These calculated values have been blurred a little, so none is exact.

Q: What is the approximate hybrid DFT (HSE06) metastable (1+/0) defect level above the top of the valence band for a F<sub>O</sub> center in α-quartz GeO<sub>2</sub>? A: 4.63 eV.
Question: For B on Si's site next to a vacancy of O in HfSiO4 (I41/amd), what is the metastable (1-/2-) defect level above the top of the valence band in approximate DFT (r2SCAN)? Answer: 6.10 eV.
The approximate hybrid DFT (HSE06) metastable (2+/1+) defect level above the top of the valence band for N on O's site next to S on O's site in monoclinic HfO2 (P21/c) (remark: a level of N_O–S_O may be missing) is 1.53 eV.
With the approximate hybrid DFT (HSE06) functional, the metastable (3+/2+) defect level above the top of the valence band for a C<sub>N</sub> center in alpha-GaN (remark: the host may rearrange around C_N(+3)) works out to 0.33 eV.
If you need the metastable (1+/0) defect level above the top of the valence band for the (C<sub>N</sub>–Ca<sub>Ga</sub>) defect complex in wurtzite GaN (No. 186), approximate hybrid DFT (HSE06) gives 1.0 eV.
The approximate hybrid DFT (HSE06) value of the metastable (1-/2-) defect level above the top of the valence band for the (Mg<sub>B</sub>–Mg<sub>B</sub>) defect complex in hexagonal BN (remark: Mg_B–Mg_B can rearrange into a lower defect) is about 3.19 eV.
